Machine-learning estimates, not calculations

KCl(100) on InGaSb2(100) [zincblende (110)] by estimated r2SCAN+rVV10 => W_sep 0.2 J m⁻²
hexagonal Co(10-11) on δ-NbN(100) by estimated r2SCAN+rVV10 => W_sep 2.9 J m⁻²